The numbers that follow are not calculations or measurements: all are machine-learned estimates of what the specified method would give. Some random noise has been added.

ML-estimated r2SCAN predicts the energy of segregation (dopant at the optimal interface site minus dopant in the semiconductor) for a single Nb interstitial at the boundary between SiGe(001) and a film of YSn3 (remark: an idealized interface) to be -1.1 eV.
Density functional theory with ML-estimated r2SCAN puts the dopant segregation energy for Sb occupying one Si site in the interfacial region of YGa2/Si(111) (remark: an idealized interface) at -0.86 eV.
The table lists the ML-estimated r2SCAN segregation energy per dopant atom for NbGe2 on Ge(110) with a single W interstitial at the interface (remark: an idealized interface) as about -3.4 eV.
In this work, the segregation energy (energy change on moving the dopant from inside the semiconductor to its most stable interface site) for P substituting for Si at the plane of contact between alpha-FeSi2 and SiGe(001) (remark: an idealized interface) at the ML-estimated r2SCAN level is -1.15 eV.
Within the ML-estimated r2SCAN approximation, the segregation energy per dopant atom for the Mo interstitial at the buried interface of Ni2Ga3-covered Si(001) (remark: an idealized interface) takes the value about -2.4 eV.
Checked the ML-estimated r2SCAN minimum segregation energy (interface minus semiconductor interior, at the most favourable site) for Li at an interstitial site at the interface of amorphous Y2O3 on Si(001) (remark: an idealized interface; a learned potential made the glass) and got -2.0 eV.
For the O_i defect placed at the Zn (hcp)-on-SiGe(110) interface (remark: an idealized interface), the ML-estimated r2SCAN interface segregation energy (lowest-energy interface site minus semiconductor bulk site) is -0.9 eV.
For the segregation energy (best interface site versus semiconductor bulk, negative values favour pile-up) of Nb3Rh on Si(110) with Se occupying one Si site at the interface (remark: an idealized interface), ML-estimated r2SCAN yields -2.0 eV.
Note on one Hf atom in an interstitial position in the interfacial region of YGa2/Si(111) (remark: an idealized interface): best-site segregation energy with ML-estimated r2SCAN is about -0.83 eV.
The ML-estimated r2SCAN number for the solute segregation energy (energy with the dopant at its preferred interface site less that with it in the semiconductor) of Zn substituting for Si at the interface that SiGe(001) forms with Re (remark: an idealized interface) is -1.35 eV.
For an interface between Ni2Si and Ge(001) containing one Ni atom in an interstitial position (remark: an idealized interface), the ML-estimated r2SCAN interface segregation energy is -1.56 eV.
The predicted dopant segregation energy (positive if the dopant prefers the semiconductor interior to every interface site) for ReSi (relaxed from COD 4124670) on Si(111) with a substitutional Sn atom at the interface (remark: an idealized interface), using ML-estimated r2SCAN, is about -0.4 eV.
The ML-estimated r2SCAN number for the segregation energy (negative when the best interface site is more stable than a site inside the semiconductor) of ZrW2 on Si(001) with the Ag interstitial at the interface (remark: an idealized interface) is -1.8 eV.
[ML-estimated r2SCAN] The segregation energy (negative when the best interface site is more stable than a site inside the semiconductor) for a single Sc interstitial at the boundary between Si(001) and a film of CoAl (remark: an idealized interface) is -2.9 eV.
For substitutional N on the Si site at the interface between Ti3Sb and SiGe(001) (remark: an idealized interface), the ML-estimated r2SCAN segregation energy (final minus initial energy as the dopant leaves the semiconductor interior for the best interface site) is -3.70 eV.
System: an interstitial Ta atom at the interface that Si(110) forms with NbB2 (AlB2 type) (remark: an idealized interface); functional: ML-estimated r2SCAN; interfacial segregation energy: about -2.3 eV.
For the B_Si substitutional defect at the buried interface of amorphous SiO2-covered SiGe3(001) (remark: an idealized interface; a learned potential made the glass), we find the ML-estimated r2SCAN solute segregation energy (energy with the dopant at its preferred interface site less that with it in the semiconductor) to be about -0.3 eV.
